# A fitted model's guesses for possibly hypothetical materials (not simulated directly)

Al1 As1 P1 Zr2 (I4/mmm, no. 139)
functional: ML-r2SCAN+rVV10
plasma frequency: 4.24 eV

Ga1 Mg1 Sn4 (P2₁/c, no. 14)
functional: ML-r2SCAN meta-GGA
plasma frequency: 5.63 eV